ML estimates for real and hypothetical materials (not calculations):

[ML-r2SCAN, averaged at 300 K, over all directions] Na₂Ti₂Si₂O₉ (R3̄m, No. 166): ⟨mh*⟩ = 2.59 mₑ
[ML-r²SCAN] Ca3Lu2Zr2SiO12 (Cmc21): effective mass of a hole (m*h) = 4.2 mₑ
[ML-r²SCAN] Na₃SnSc₃O₈ (P1̄, No. 2): effective mass of a hole (m*h) = 3.7 mₑ
[ML-r2SCAN+U] Li2Co3AgSb3F18 (P21): effective mass of a hole (m*h) = 22.6 mₑ